Neural-network predictions for real and hypothetical materials.

When RhGe on ZnO(0001) is calculated with ML-r2SCAN with HSE06 band edges (remark: this method failed a lab check), the electron barrier is -0.05 eV.
We ran ML-r2SCAN+rVV10 on AgSn2SbTe4 in R3m and found that its shear modulus is 18.9 GPa.
We ran ML-HSE06 on a learned potential's paths on vacancy-mediated Ga self-diffusion in Ga$_{3}$O$_{3}$(NbO$_{4}$) in No. 160 (ion charge: 3, path: the easiest) and found that its migration barrier is 1.13 eV.
When the brookite-structured TiO$_{2}$(110)–Zr(0001) interface is calculated with ML-r2SCAN+rVV10 (remark: this method failed a lab check), the work of separation is 2.94 J/m².
We ran ML-r2SCAN+rVV10 on amorphous (Ta$_{2}$O$_{5}$)$_{0.5}$(Y$_{2}$O$_{3}$)$_{0.423}$(WO$_{3}$)$_{0.077}$ (remark: a learned potential made the glass) and found that its Young's modulus is 100 GPa.
We ran ML-DFT-r2SCAN on SrLa$_{8}$Mg$_{3}$Al$_{8}$O$_{28}$ in No. 1 and found that its estimated band gap is 4.47 eV.
When CdGe(BO$_{3}$)$_{2}$ in No. 148 is calculated with ML-DFT-r2SCAN, the hole mass is 2.28 m_e.
We ran ML-r2SCAN on a learned potential's paths on W migration by the vacancy mechanism in W2C in P-31m (path: the easiest) and found that its migration barrier is 2.81 eV.
When InGaS$_{3}$ in No. 36 is calculated with ML-r2SCAN+rVV10, quasi-harmonic to first order, the mean linear thermal expansion at 300 K by r2SCAN is 9.8 10⁻⁶/K.
We ran ML-DFT-r2SCAN on YbNi in Pm-3m and found that its bulk modulus is 74 GPa.
When Ba$_{2}$GeO$_{3}$ in No. 173 is calculated with ML-DFT-r2SCAN, the static permittivity is 14.1.
When Rb$_{3}$LaAc$_{2}$Te$_{6}$ in No. 12 is calculated with ML-r2SCAN+rVV10, the hole mass is 0.94 m_e.
We ran ML-DFT-r2SCAN on Al$_{9}$Ga$_{2}$Ag$_{7}$Au$_{5}$ in No. 115 and found that its estimated band gap is 0.00 eV.
When the neutral Pt vacancy in HfPtCuZn in No. 216 (under platinum-rich conditions) is calculated with ML-DFT-r2SCAN, the defect formation energy is 2.69 eV.
We ran ML-DFT-r2SCAN on amorphous Ge$_{13}$As$_{21}$Sb$_{19}$Te$_{47}$ (remark: a learned potential made the glass) and found that its static dielectric constant is 31.0.
We ran ML-DFT-r2SCAN on LaMg$_{2}$Ag$_{2}$Sn$_{2}$ in No. 166 and found that its estimated band gap is 0.00 eV.
We ran ML-DFT-r2SCAN on LiBaGaN$_{2}$(102) surface in No. 14 and found that its ionization energy is 2.46 eV.
We ran ML-r2SCAN with HSE06's shift on amorphous Sb58Zn26Si12B4 oxide (remark: a learned potential made the glass; this method failed a lab check) and found that its estimated Tauc gap is 2.99 eV.
When CsNaGe$_{2}$ in No. 14 is calculated with ML-DFT-r2SCAN, the bulk modulus is 15.5 GPa.
When SrPr3Ga3Rh5 in Cmcm is calculated with ML-DFT-r2SCAN, the plasma frequency is 2.70 eV.
We ran ML-DFT-r2SCAN on a V$_{3}$Pd contact on Si(110), with In segregation and found that its interface energy is 0.27 J/m².
We ran ML-DFT-r2SCAN on a Rh$_{2}$Sn contact on 6H-SiC(000$\bar{1}$) and found that its interface energy is 0.70 J/m².
We ran ML-r2SCAN+rVV10 with HSE06 band edges on Al(001) on Al2SiO5(101) (andalusite structure) and found that its electron barrier is 2.31 eV.
When NaAg$_{2}$TaS$_{4}$ in No. 121 is calculated with ML-r2SCAN+rVV10, the hole mass is 0.96 m_e.
When RbGa2AlF8 in I4/mmm is calculated with ML-HSE06, on the structure from r2SCAN0, the electronic permittivity in HSE06 is 2.23.
We ran ML-r2SCAN with HSE06 band edges on Al substituting for Mg in Mg$_{5}$SeS$_{4}$ in No. 139 (remark: further charges may be stable) and found that its transition level above valence band (+1/0) is 3.30 eV.
We ran ML-DFT-r2SCAN on Mg$_{8}$Zn$_{2}$Ga$_{3}$ in No. 65 and found that its plasma frequency is 5.01 eV.
When a solid solution of vanadium in titanium at a temperature of 550 K is calculated with ML-DFT-r2SCAN, the free energy of segregation to grain boundaries is -0.24 eV.
When the (0001) surface of Al5GaNi3Ru3 in R-3 is calculated with ML-RPBE, the adsorption energy of H by RPBE is -0.40 eV.
We ran ML-r2SCAN with HSE06's shift on amorphous (HfO$_{2}$)$_{0.442}$(ZrO$_{2}$)$_{0.395}$(Al$_{2}$O$_{3}$)$_{0.163}$ (remark: a learned potential made the glass; this method failed a lab check) and found that its estimated Tauc gap is 5.35 eV.
We ran ML-r2SCAN+rVV10 on amorphous (ZrO$_{2}$)$_{0.787}$(Y$_{2}$O$_{3}$)$_{0.093}$(HfO$_{2}$)$_{0.066}$(TiO$_{2}$)$_{0.055}$ (remark: a learned potential made the glass) and found that its Young's modulus is 136 GPa.
When the cubic ScPtSb(110)/orthorhombic BaSi$_{2}$O$_{5}$(100) heterointerface, coincidence cell 2 is calculated with ML-r2SCAN+rVV10 with HSE06 band edges, the valence offset (film less substrate) is 5.02 eV.